Crystal  Theory  Remark  Result
GaAs0.6875Sb0.3125/Al0.4375Ga0.5625Sb on GaSb(110)  ML-HSE06+SOC  this method failed a lab check  valence band discontinuity ΔEv (positive if higher in GaAs0.6875Sb0.3125) 0.02 eV
Si0.46875Ge0.53125–Ga0.96875Sn0.03125 heterointerface (substrate: Si0.625Ge0.375(110))  ML-HSE06+SOC  this method failed a lab check  valence band discontinuity ΔEv (positive if higher in Si0.46875Ge0.53125) -0.33 eV
CdS–Al0.625Ga0.375As0.5625Sb0.4375 heterointerface (substrate: InP(001))  ML-HSE06+SOC  this method failed a lab check  valence band discontinuity ΔEv (positive if higher in CdS) -1.55 eV
GaSb–In0.5625Ga0.4375As0.75P0.25 heterointerface (substrate: In0.875Al0.125As(001))  ML-HSE06+SOC  this method failed a lab check  valence band discontinuity ΔEv (positive if higher in GaSb) 0.60 eV
GaAs/AlAs0.625Sb0.375 on InP(001)  ML-HSE06+SOC  this method failed a lab check  valence band discontinuity ΔEv (positive if higher in GaAs) 0.28 eV
AlAs0.75P0.125Sb0.125–In0.75Ga0.25As0.875P0.125 heterointerface (substrate: In0.375Ga0.625As(001))  ML-HSE06+SOC  this method failed a lab check  valence band discontinuity ΔEv (positive if higher in AlAs0.75P0.125Sb0.125) -0.35 eV
Al0.6875Ga0.3125P0.625Sb0.375/In0.4375Ga0.5625As on InP(001)  ML-HSE06+SOC  this method failed a lab check  valence band discontinuity ΔEv (positive if higher in Al0.6875Ga0.3125P0.625Sb0.375) 0.00 eV
AlAs/In0.6875Al0.3125As0.75Sb0.25 on InP(001)  ML-HSE06+SOC  this method failed a lab check  valence band discontinuity ΔEv (positive if higher in AlAs) -0.65 eV
GaP–GaAs0.5P0.5 heterointerface (substrate: Al0.3125Ga0.6875As(001))  ML-HSE06+SOC  this method failed a lab check  valence band discontinuity ΔEv (positive if higher in GaP) -0.13 eV
Si0.125Ge0.875–Si0.53125Ge0.46875 heterointerface (substrate: GaAs(001))  ML-HSE06+SOC  this method failed a lab check  valence band discontinuity ΔEv (positive if higher in Si0.125Ge0.875) 0.26 eV
GaAs0.1875Sb0.8125/In0.5Ga0.5As0.875P0.125 on GaAs(001)  ML-HSE06+SOC  this method failed a lab check  valence band discontinuity ΔEv (positive if higher in GaAs0.1875Sb0.8125) 0.86 eV
GaAs–In0.3125Al0.25Ga0.4375As heterointerface (substrate: AlAs(001))  ML-HSE06+SOC  this method failed a lab check  valence band discontinuity ΔEv (positive if higher in GaAs) 0.03 eV
Zn0.25Mg0.75Se–In0.0625Ga0.9375As heterointerface (substrate: GaAs(110))  ML-HSE06+SOC  this method failed a lab check  valence band discontinuity ΔEv (positive if higher in Zn0.25Mg0.75Se) -1.58 eV
Al0.0625Ga0.9375As/In0.75Al0.25P on InP(001)  ML-HSE06+SOC  this method failed a lab check  valence band discontinuity ΔEv (positive if higher in Al0.0625Ga0.9375As) 0.63 eV
In0.125Al0.875N–ZnO heterointerface (substrate: Al0.1875Ga0.8125N(0001))  ML-HSE06+SOC  this method failed a lab check  valence band discontinuity ΔEv (positive if higher in In0.125Al0.875N) -0.55 eV
InN–In0.5625Ga0.4375P0.5625Sb0.4375 heterointerface (substrate: InP(001))  ML-HSE06+SOC  this method failed a lab check  valence band discontinuity ΔEv (positive if higher in InN) -0.36 eV
In0.75Ga0.25As–In0.0625Al0.6875Ga0.25As heterointerface (substrate: GaAs(001))  ML-HSE06+SOC  this method failed a lab check  valence band discontinuity ΔEv (positive if higher in In0.75Ga0.25As) 0.60 eV
Si0.96875Sn0.03125–Si0.6875Ge0.1875Sn0.125 heterointerface (substrate: Si0.5Ge0.5(001))  ML-HSE06+SOC  this method failed a lab check  valence band discontinuity ΔEv (positive if higher in Si0.96875Sn0.03125) -0.35 eV
Al0.1875Ga0.8125As0.4375P0.5625–Al0.6875Ga0.3125P heterointerface (substrate: GaAs(001))  ML-HSE06+SOC  this method failed a lab check  valence band discontinuity ΔEv (positive if higher in Al0.1875Ga0.8125As0.4375P0.5625) 0.44 eV
In0.25Ga0.75As–In0.5Al0.5P heterointerface (substrate: In0.375Al0.625As(001))  ML-HSE06+SOC  this method failed a lab check  valence band discontinuity ΔEv (positive if higher in In0.25Ga0.75As) 0.65 eV
AlSb–In0.4375Al0.5625As heterointerface (substrate: InP(001))  ML-HSE06+SOC  this method failed a lab check  valence band discontinuity ΔEv (positive if higher in AlSb) 0.76 eV
In0.375Ga0.625As0.8125Sb0.1875–In0.4375Al0.5625As0.375P0.625 heterointerface (substrate: InP(001))  ML-HSE06+SOC  this method failed a lab check  valence band discontinuity ΔEv (positive if higher in In0.375Ga0.625As0.8125Sb0.1875) 0.65 eV
In0.3125Al0.6875As0.875P0.125–InAs0.625P0.375 heterointerface (substrate: AlSb(110))  ML-HSE06+SOC  this method failed a lab check  valence band discontinuity ΔEv (positive if higher in In0.3125Al0.6875As0.875P0.125) -0.03 eV
Ge/Si0.71875Ge0.1875Sn0.09375 on Si0.5Ge0.5(001)  ML-HSE06+SOC  this method failed a lab check  valence band discontinuity ΔEv (positive if higher in Ge) 0.50 eV